These calculated values have been blurred a little, so none is exact.

The entry for the GaAs/In0.25Ga0.75As0.4375P0.5625 heterojunction on a (001) GaAs substrate records the approximate HSE06 with spin–orbit coupling barrier height for electrons going from GaAs to In0.25Ga0.75As0.4375P0.5625 as 0.04 eV.
Turning to a Σ3(111) grain boundary in Cu with O for its tight atom, in a 7-fold cell, the approximate r²SCAN (Ansatz, on a learned potential's structure, mesh ang: 32) average segregation energy per defect amounts to -0.07 eV.
Entry for interstitial Mn diffusion in rhombohedral lanthanum aluminate (doubly positive, unpaired electrons: 3): approximate r2SCAN meta-GGA E_mig for 3D diffusion = about 2.79 eV.
Entry for B in place of Al or In at the interface of In0.5Al0.5As on InP(001) (1.43×10¹⁴ per cm²): approximate r2SCAN meta-GGA interface segregation energy with respect to a bulk-like site in InP = -0.1 eV.
